# Estimates from a network trained on simulations for real and hypothetical materials (not first-principles results)

Formula; Method; Remark; Conduction band discontinuity (barrier for electrons) [eV]
film of GaO1.29N0.14 on Si; ML-r2SCAN with hybrid band edges; "a learned potential made the glass; this method failed a lab check"; -0.6
film of Si0.9Zr0.1O1.71N0.19 on 4H-SiC; ML-r2SCAN with hybrid band edges; "a learned potential made the glass; this method failed a lab check"; 2.5
film of B0.7Dy0.3O1.5 on GaN; ML-r2SCAN with hybrid band edges; "a learned potential made the glass; this method failed a lab check; 4f levels left out"; 3.4
amorphous Hf1O1.71N0.19 on monolayer MoTe2; ML-r2SCAN with hybrid band edges; "a learned potential made the glass; this method failed a lab check"; 1.7
film of Si0.6Dy0.4O1.8 on 4H-SiC; ML-r2SCAN with hybrid band edges; "a learned potential made the glass; this method failed a lab check; 4f levels left out"; 1.9
film of In0.8Y0.2O1.5 on 4H-SiC; ML-r2SCAN with hybrid band edges; "a learned potential made the glass; this method failed a lab check"; -1.8
film of Sb0.6Nb0.4O1.9 on InGaSb2; ML-r2SCAN with hybrid band edges; "a learned potential made the glass; this method failed a lab check"; 1.7
film of Zn0.8Ti0.2O1.03N0.11 on GaN; ML-r2SCAN with hybrid band edges; "a learned potential made the glass; this method failed a lab check"; 0.0
film of La0.7Al0.3O1.5 on SiGe3; ML-r2SCAN with hybrid band edges; "a learned potential made the glass; this method failed a lab check"; 2.7
film of Zr0.9La0.1O1.42N0.35 on 1L-WS2; ML-r2SCAN with hybrid band edges; "a learned potential made the glass; this method failed a lab check"; 1.6
film of Pr0.9Ti0.1O0.94N0.4 on InP; ML-r2SCAN with hybrid band edges; "a learned potential made the glass; this method failed a lab check; 4f levels left out"; 1.6
amorphous Hf0.9Ca0.1O1.9 on GaSb; ML-r2SCAN with hybrid band edges; "a learned potential made the glass; this method failed a lab check"; 2.4
film of BO1.71Ba0.19 on GaN; ML-r2SCAN with hybrid band edges; "a learned potential made the glass; this method failed a lab check"; 3.6
film of Y0.8Mg0.2O1.4 on 1L-MoTe2; ML-r2SCAN with hybrid band edges; "a learned potential made the glass; this method failed a lab check"; 2.8
amorphous Ta0.9La0.1O2.4 on monolayer WS2; ML-r2SCAN with hybrid band edges; "a learned potential made the glass; this method failed a lab check"; 0.9
amorphous Hf0.9Mg0.1O1.9 on Si; ML-r2SCAN with hybrid band edges; "a learned potential made the glass; this method failed a lab check"; 1.6
film of Al0.6Si0.4O1.7 on Si3Ge; ML-r2SCAN with hybrid band edges; "a learned potential made the glass; this method failed a lab check"; 2.4
film of HfTiO4 on 1L-WS2; ML-r2SCAN with hybrid band edges; "a learned potential made the glass; this method failed a lab check"; 0.7
film of Ta0.9Hf0.1O2.45 on Si3Ge; ML-r2SCAN with hybrid band edges; "a learned potential made the glass; this method failed a lab check"; 0.8
film of Nd0.7Al0.3O1.09N0.27 on GaN; ML-r2SCAN with hybrid band edges; "a learned potential made the glass; this method failed a lab check; 4f levels left out"; 1.3
film of Ta0.8Hf0.2O2.4 on GaN; ML-r2SCAN with hybrid band edges; "a learned potential made the glass; this method failed a lab check"; 1.4
amorphous Hf0.7Er0.3Se1.85 on GaN; ML-r2SCAN with hybrid band edges; "a learned potential made the glass; this method failed a lab check; 4f levels left out"; 1.0
film of Dy2O3 on Si; ML-r2SCAN with hybrid band edges; "a learned potential made the glass; this method failed a lab check; 4f levels left out"; 1.5
film of Hf0.6Ta0.4O2.2 on 1L-WSe2; ML-r2SCAN with hybrid band edges; "a learned potential made the glass; this method failed a lab check"; 0.9
film of Hf0.8Ti0.2O2 on Si; ML-r2SCAN with hybrid band edges; "a learned potential made the glass; this method failed a lab check"; 1.0
amorphous Y0.9Zr0.1O1.13N0.28 on 4H-SiC; ML-r2SCAN with hybrid band edges; "a learned potential made the glass; this method failed a lab check"; -0.2
film of Be0.8Sr0.2O on 4H-SiC; ML-r2SCAN with hybrid band edges; "a learned potential made the glass; this method failed a lab check"; 1.2
film of Si0.8Al0.2O1.63N0.18 on GaN; ML-r2SCAN with hybrid band edges; "a learned potential made the glass; this method failed a lab check"; 3.8
amorphous Zr0.8Ba0.2O1.8 on monolayer WSe2; ML-r2SCAN with hybrid band edges; "a learned potential made the glass; this method failed a lab check"; 2.0
film of Hf0.6Nb0.4O2.2 on 1L-MoS2; ML-r2SCAN with hybrid band edges; "a learned potential made the glass; this method failed a lab check"; 1.2
amorphous Al0.7La0.3O1.5 on monolayer MoS2; ML-r2SCAN with hybrid band edges; "a learned potential made the glass; this method failed a lab check"; 3.1
film of HfO1.22N0.52 on GaN; ML-r2SCAN with hybrid band edges; "a learned potential made the glass; this method failed a lab check"; 1.1